Machine-learning estimates for materials that may not exist (not simulated directly):

[ML-r2SCAN+U] O7P2Ru (P21/c, No. 14): density of states effective mass of holes = 7.6 m_e
[ML-r2SCAN+rVV10] La3SbY2 (Immm, No. 71): interband imaginary permittivity ε″ at 2 eV = 16.7